Wherever a method is named below, the value is a machine-learned estimate of what it would give, not a calculation or measurement. Some random noise has been added.

If you need the solute segregation energy (energy with the dopant at its preferred interface site less that with it in the semiconductor) for an interface between ZrNi3 and Ge(001) containing an interstitial Zr atom (remark: an idealized interface), ML-predicted DFT-r2SCAN gives -1.5 eV.
Here the complex binding energy (positive if bound) for neutral defects for H on N's site next to Ni on Al's site in wurtzite AlN (P63mc) is given by ML-predicted DFT-HSE06 as 2.7 eV.
This section concerns Au(001) on VB(111) (CrB type) with B at a dose of 3.8e14 cm^-2 between them (remark: this method has passed no lab check, and failed one on pairs that react), whose relaxed separation energy per unit area in ML-predicted r2SCAN+rVV10 is 2.9 J/m2.
Next is Cr at an interstitial site trapped by a vacancy decorated with one Se on adjacent substitutional sites in diamond cubic Si (Fd-3m), where ML-predicted DFT-HSE06 puts the incremental binding energy (separate cluster and interstitial minus the combined complex, all neutral) at 2.6 eV.
For interstitial Zr at the plane of contact between Pd5B2 and Si(001) (remark: an idealized interface), the best-site segregation energy expected from ML-predicted DFT-r2SCAN is about -3.0 eV.
The ML-predicted DFT-HSE06 functional places the binding energy (positive if they attract) (between neutral defects) for Au on Hf's site next to Ca on Hf's site in HfO2 (Pca21) at 0.7 eV.
The ML-predicted DFT-HSE06 number for the binding energy (positive if they attract) (between neutral defects) of titanium in an interstitial position complexed with scandium incorporated on the aluminum sublattice in corundum (Al₂O₃) is about 1.7 eV.
Our ML-predicted DFT-r2SCAN estimate of the best-site segregation energy (interface minus semiconductor interior) for H at an interstitial site at the boundary between Ge(110) and a film of Li (remark: an idealized interface) is -1.09 eV.
The segregation energy per dopant atom that ML-predicted DFT-r2SCAN assigns to an interface between a-SiO1.22N0.52 and Si(001) containing Al on a host lattice site (remark: an idealized interface; a learned potential made the glass) is -0.89 eV.
The ML-predicted DFT-HSE06 number for the complex binding energy (positive means attraction) for neutral pair from neutral constituents of an indium-site vacancy next to an interstitial zirconium atom in CuAu-type InGaAs2 (chemically ordered alloy) is 3.23 eV.
Within the ML-predicted DFT-r2SCAN approximation, the solute segregation energy (energy with the dopant at its preferred interface site less that with it in the semiconductor) for the Sb-on-Si substitution at the interface that SiGe(110) forms with Mn5Ge3 (Mn5Si3 type) (remark: an idealized interface) takes the value about -1.2 eV.
The ML-predicted DFT-HSE06 result for the pairing energy (neutral defects, > 0 is attractive) of indium substituting for silicon complexed with zinc at an interstitial site in zinc-blende Si0.5Ge0.5 (F-43m, cubic, ordered mixed crystal) is about 1.48 eV.
